| crystal | symmetry | system | functional | remark | transition level above valence band (0/-1) [eV] |
|---|---|---|---|---|---|
| MgCN$_{2}$ (magnesium carbodiimide) | P6$_{3}$/mmc | Si$_{Mg}$ | ML-r2SCAN with HSE06 band edges | further charges may be stable | 4.27 |
| GdInWO$_{6}$ | Pna2$_{1}$ | Al$_{In}$ | ML-r2SCAN with HSE06 band edges | further charges may be stable | 4.41 |
| ZrO$_{2}$ (zirconium(IV) oxide) | Pbcn | Ga$_{Zr}$ | ML-r2SCAN with HSE06 band edges | further charges may be stable | 1.10 |
| Cu2MgSiS4 | Pmn21 | S vacancy | ML-DFT-HSE06 | further charges may be stable | 2.28 |